Estimates from a network trained on simulations for possibly hypothetical materials (not simulated directly)

Calculations on P at the S position (P_{S}) in lanthanum scandium sulfide LaScS3 (C2/m, monoclinic) with ML-r2SCAN+rVV10 with HSE06 band edges (remark: further charges may be stable) yield a (0/−) acceptor level above the valence band of 0.71 eV.

With ML-r2SCAN with HSE06 band edges, we obtain for a Cu vacancy (V_{Cu}) in Cu2SiSe3 (Cmc21, orthorhombic) (remark: further charges may be stable) a (0/−) acceptor level above the valence band of 0.03 eV.